Neural-network predictions (not calculations)

Compound	Method	Remark	Metal gate effective work function [eV]
crystalline HfTiN2 on amorphous ZrO2 with 4.5 O/nm² between them	ML-DFT-r2SCAN	a learned potential made the glass; this method failed a lab check	4.30
Hf3Lu electrode on a-Al2O3, with 2 interfacial O atoms per nm²	ML-DFT-r2SCAN	a learned potential made the glass; this method failed a lab check	3.52
crystalline Ta3HfN4 electrode on a-SiO2	ML-DFT-r2SCAN	a learned potential made the glass; this method failed a lab check	4.65
crystalline Zr3AlC4 electrode on a-Al2O3	ML-DFT-r2SCAN	a learned potential made the glass; this method failed a lab check	3.54
largely disordered VIr electrode on a-ZrO2	ML-DFT-r2SCAN	a learned potential made the glass; this method failed a lab check	4.18
YPt electrode on a-ZrO2	ML-DFT-r2SCAN	a learned potential made the glass; this method failed a lab check	3.62
NiZr on amorphous Al2O3	ML-DFT-r2SCAN	a learned potential made the glass; this method failed a lab check	3.72
Cd3Si electrode on a-HfO2, with 7 interfacial O atoms per nm²	ML-DFT-r2SCAN	a learned potential made the glass; this method failed a lab check	4.58
crystalline Ru3Ni electrode on a-HfO2, with 2 interfacial O atoms per nm²	ML-DFT-r2SCAN	a learned potential made the glass; this method failed a lab check	4.79
Al3Pb on amorphous SiO2	ML-DFT-r2SCAN	a learned potential made the glass; this method failed a lab check	3.95
crystalline Hf3V electrode on a-ZrO2	ML-DFT-r2SCAN	a learned potential made the glass; this method failed a lab check	3.59
HfSr electrode on a-ZrO2, with 4.5 interfacial O atoms per nm²	ML-DFT-r2SCAN	a learned potential made the glass; this method failed a lab check	3.48
CuCd on amorphous ZrO2 with 4.5 O/nm² between them	ML-DFT-r2SCAN	a learned potential made the glass; this method failed a lab check	4.85
Au3Hf electrode on a-SiO2	ML-DFT-r2SCAN	a learned potential made the glass; this method failed a lab check	4.32
NbSr electrode on a-HfO2	ML-DFT-r2SCAN	a learned potential made the glass; this method failed a lab check	3.23
Y3Ni electrode on a-Al2O3	ML-DFT-r2SCAN	a learned potential made the glass; this method failed a lab check	3.39